FePt2Cu in P4/mmm, (112) surface by ML-r2SCAN => adsorption energy of O by r2SCAN 0.4 eV
Ti2GeAs3 in P-4m2, (001) facet by ML-RPBE => adsorption energy of H by RPBE -0.2 eV